Surrogate-model predictions for real and hypothetical materials (not simulated directly).

[ML-r2SCAN+rVV10 with HSE06 band edges] tetragonal InGaP₂(100) [zincblende (110)]/monoclinic Ca₃WO₆(010) heterojunction: valence offset (film less substrate) = 3.2 eV
[ML-r2SCAN+rVV10] C₇Li₄O₃S [C2/m]: formation energy = -0.8 eV/atom
[ML-r2SCAN with HSE06 band edges] BaZn(BO3)F [P-6], S on F's site (remark: further charges may be stable): transition level above valence band (+1/0) = 1.8 eV
[ML-r2SCAN+U+rVV10] Mo₈O₂₁ [Pc]: shear modulus = 39 GPa
[ML-PBEsol] PtSb(10-11) slab [P6₃/mmc]: surface energy = 0.8 J/m2
[ML-r2SCAN+rVV10] Sr₆PtSb₂ [P-62m]: formation energy = -0.9 eV/atom
[ML-HSE06] Y₁₅Al₁₄Ge₂Te₈ [R-3m]: estimated band gap = 0.0 eV
[ML-r²SCAN] CsMgPO4 [Pnma]: electron effective mass = 0.5 m_e
[ML-r2SCAN+rVV10] ordered BaMg₂Zn₂Te₂.₅Se₂.₅ [I4/mmm]: bulk modulus = 46 GPa
[ML-RPBE] UIrGa₅(100) slab [P4/mmm]: adsorption energy of COOH by RPBE = -0.8 eV
[ML-r2SCAN with hybrid band edges] GaN channel with an amorphous InLaN₃ dielectric (remark: a learned potential made the glass; this method failed a lab check): electron barrier = -0.3 eV
[ML-r²SCAN] Ba₄Cu₄Ge₁₉ [I-43m]: bulk modulus = 65 GPa